| compound | space group | case | theory | surface energy [J m-2] |
|---|---|---|---|---|
| Ti3HfIr8 | P3m1 | (10-10) surface | ML-DFT-r2SCAN | 2.42 |
| Y3CoPd(101) surface | #11 | - | ML-DFT-PBEsol | 1.14 |
| Rb6Mo2O9(111) surface | #225 | - | ML-DFT-r2SCAN | 0.19 |
| Ti3GaN(100) surface | #221 | - | ML-DFT-r2SCAN | 1.70 |
| Ti2Si(110) surface | #212 | - | ML-DFT-r2SCAN | 2.26 |
| Ag2CuAsSe4(100) surface | #82 | - | ML-DFT-r2SCAN | 0.33 |
| LaCaC2(001) surface | #59 | - | ML-DFT-r2SCAN | 0.52 |
| TbRhSi(101) surface | #62 | - | ML-DFT-PBEsol | 1.27 |
| Nb3U3O(331) surface | #227 | - | ML-DFT-r2SCAN | 1.88 |
| Ir3Sn(010) surface | #59 | - | ML-DFT-r2SCAN | 1.66 |
| MnTaPd4 | Cmce | (100) surface | ML-DFT-PBEsol | 2.02 |
| Mn2WF7(111) surface | #5 | - | ML-r²SCAN+U | 0.53 |